{"compound": "Mg2HgSe3", "space_group": "Cmc21, no. 36", "system": "(110) face", "method": "ML-r2SCAN+rVV10", "ionisation energy [eV]": 6.34}
{"compound": "BaSn3Te4", "space_group": "R-3m", "system": "(01-18) surface", "method": "ML-r2SCAN+rVV10", "ionisation energy [eV]": 4.15}